{"compound": "amorphous Si67Y17Al12Co4 oxide", "method": "ML-r2SCAN with HSE06's shift", "remark": "a learned potential made the glass; this method failed a lab check", "estimated Tauc bandgap E_g [eV]": 5.8}